an ML model of a dielectric-dependent hybrid with spin–orbit coupling gives β-Al1.25In0.25Ga0.5O3/β-Al1.25Ga0.75O3 on β-AlIn0.25Ga0.75O3(010) (remark: this method failed a lab check) an Ec(second layer) - Ec(first layer) of 0.58 eV.
ML-DFT-r2SCAN predicts that Ga3WN5 (R3m) (at 300 K) has a monoisotopic lattice thermal conductivity of 37 W m-1 K-1.
ML-DFT-PBEsol gives Ni12Ir5Pt10 (Amm2) an electrical resistivity at 300 K of 27.0 micro-ohm cm.
ML-DFT-r2SCAN predicts that Sc2Ni3Si5 (Ibam) has an electrical resistivity at 300 K of 26.2 micro-ohm cm.